Machine-learning estimates, not calculations

Task: estimate the surrogate r2SCAN+rVV10 result for a film of tetragonal PaAs₂ (001) on cubic Ti₃AlC (100).
Answer: work of separation W_sep 4 J m-2

Task: estimate the surrogate r2SCAN+rVV10 result for a film of TaN (112̄0) [P6̄2m] on cubic ScPt₃ (100).
Answer: work of separation W_sep 3 J m-2

Task: estimate the surrogate r2SCAN+rVV10 result for a film of cubic LaSe (100) on orthorhombic Cu₃Al (021).
Answer: work of separation W_sep 1.9 J m-2

Q: What does surrogate r2SCAN+rVV10 give for Hf(0001) on WSi2(110) (molybdenum disilicide structure) (remark: this method has passed no lab check, and failed one on pairs that react)?
A: The work of separation W_sep is 4.5 J m-2.

Task: estimate the surrogate r2SCAN+rVV10 result for a film of hexagonal ThIr₅ (0001) on orthorhombic ZrGe₂ (010).
Answer: work of separation W_sep 4.6 J m-2

Task: estimate the surrogate r2SCAN+rVV10 result for a film of cubic CdTe (110) on monoclinic HgCdO₂ (010).
Answer: work of separation W_sep 0.7 J m-2

Task: estimate the surrogate r2SCAN+rVV10 result for a film of rhombohedral YI₃ (0001) on cubic LiI (111).
Answer: work of separation W_sep 0.2 J m-2

Task: estimate the surrogate r2SCAN+rVV10 result for a film of cubic ThGe (100) on hexagonal Nb₄AlC₃ (0001).
Answer: work of separation W_sep 3.1 J m-2

Q: What does surrogate r2SCAN+rVV10 give for a film of tetragonal MnGa (001) on cubic CaF₂ (110) (remark: this method failed a lab check: work of separation)?
A: The work of separation W_sep is 0.7 J m-2.

Task: estimate the surrogate r2SCAN+rVV10 result for a film of rhombohedral LaAlO₃ (101̄4) on rhombohedral MgTiO₃ (011̄2).
Answer: work of separation W_sep 1.4 J m-2

Q: What does surrogate r2SCAN+rVV10 give for a film of tetragonal ZnSnAs₂ (100) on tetragonal PrOCl (001)?
A: The work of separation W_sep is 0.5 J m-2.

Task: estimate the surrogate r2SCAN+rVV10 result for a film of orthorhombic BaAg₂ (011) on cubic InTe (100).
Answer: work of separation W_sep 1 J m-2